Learned estimates of DFT results for known or invented materials (not first-principles results):

Co2 Cs1 Na1 (space group Pnma, no. 62)
functional: ML-r²SCAN+rVV10
plasma energy ħω_p: 1.7 eV

ZrInSn (space group Cmcm)
functional: ML-r²SCAN, from the Fermi surface
average plasma frequency: 4.3 eV

Mg7 Ru3 (space group P6_3mc, no. 186)
functional: ML-r²SCAN
plasma energy ħω_p: 2.5 eV

La6Sb2As3Te (space group C2/m)
functional: ML-r²SCAN+rVV10
plasma energy ħω_p: 2.7 eV

Au1 Ba1 Ca2 Sb3 Zn2 (space group C2, no. 5)
functional: ML-r²SCAN
plasma energy ħω_p: 0.6 eV

NiZn2Ir3 (space group C2/c)
functional: ML-r²SCAN
plasma energy ħω_p: 3.9 eV

Ca1 Hf1 Rh6 Sc2 Sr2 (space group P4/mmm, no. 123)
functional: ML-r²SCAN
plasma energy ħω_p: 4.6 eV

Cu3 Ga4 Sr2 Zn1 (space group P-4m2, no. 115)
functional: ML-r²SCAN
plasma energy ħω_p: 5.5 eV